- Y2HfS5 (space group Pnma): ML-r2SCAN meta-GGA effective LO phonon energy ħω_LO 38 meV
- NbO3 (space group P1, triclinic): ML-r2SCAN+rVV10 vibrational contribution to the free energy at 1000 K -199 meV per atom
- Y3Rh2Ag2Ti4 (space group Immm, orthorhombic): ML-r2SCAN meta-GGA ratio of absorption cross-section to particle volume for a small sphere suspended in water at wavelengths of 700 to 1350 nm 5.2 μm²/μm³
- CaNi2In9 (space group P6/mmm): ML-r2SCAN meta-GGA magnetisation μ0M 0.03 T
- Rb5KBr6 (space group P1): ML-r2SCAN+rVV10 shifted to the HSE06 gap νd 39
- BaO-terminated BaZrO3(001)–Ir(111) interface: ML-r2SCAN+rVV10 (remark: this method failed a lab check) contact angle θ 135 deg
- Sr2MnAl2 (space group C2/m, monoclinic): ML-r2SCAN meta-GGA maximum Drude plasma frequency 2.8 eV
- Pd5AgGa (space group P4/mmm, tetragonal): ML-r2SCAN meta-GGA r.m.s. Fermi speed 6.1 ×10⁵ m/s
- MoB2(01−12)–Ir(001) interface: ML-r2SCAN+rVV10 (remark: this method failed a lab check) contact angle θ 65 deg
- CuCdScS3 (space group P21/m): ML-r2SCAN meta-GGA Young's modulus 60 GPa
- Th2GaO5(O2) (space group P-1, triclinic): ML-r2SCAN+rVV10 volume per atom 14 Å³ per atom
- MgPbO3 (space group Cmcm): ML-r2SCAN meta-GGA splitting between the lowest and second-lowest conduction bands 3.0 eV
- CaNd2Si3O10 (space group P-1): ML-r2SCAN meta-GGA second-order elastic constant C44 46 GPa
- SrCu6Al6 (space group Immm): ML-r2SCAN meta-GGA maximum Drude plasma frequency 5.9 eV
- Sc2Pt4AlSi (space group Amm2, orthorhombic): ML-r2SCAN meta-GGA dielectric loss factor ε″ at 633 nm wavelength 20
- TiMn7Zn4Au4 (space group P4/mmm): ML-r2SCAN meta-GGA ρ0λ product 18 ×10⁻¹⁶ Ω m²